A fitted model's guesses for known or invented materials:

We ran ML-r²SCAN on a-ZrO2 covered by largely disordered PtSc (remark: a learned potential made the glass) and found that its ideal work of separation with unrelaxed surfaces is 4.32 J/m2.
When Hf(GeO3)2 (P-1, #2) is calculated with ML-r2SCAN+rVV10, the E_form is -2.48 eV/atom.
When Al0.25Ga0.75P/Al0.125Ga0.875P on In0.0625Ga0.9375P(001) is calculated with ML-HSE06 + SOC (remark: this method failed a lab check), the VBM of Al0.25Ga0.75P relative to Al0.125Ga0.875P is -0.08 eV.
We ran ML-r²SCAN on a-ZrO2 covered by Cr3Sc (remark: a learned potential made the glass) and found that its ideal work of separation with unrelaxed surfaces is 4.05 J/m2.
When the CuPd(110)–zirconium silicate (101) interface is calculated with ML-r2SCAN+rVV10 with HSE06 band edges, the φBn is 3.42 eV.
When Ti-doped Pd at 550 K is calculated with ML-r²SCAN, the Gibbs energy of GB segregation is -0.02 eV.
When Ca2YTi3O8 (Imm2, #44) is calculated with ML-HSE06, the predicted band-gap energy is 1.23 eV.
When a Mg substitutional on Ga (Mg_Ga) in BiGaTeO6 (P312, #149) is calculated with ML-HSE06 (remark: further charges may be stable), the (-1/0) level relative to the valence band maximum is 0.00 eV.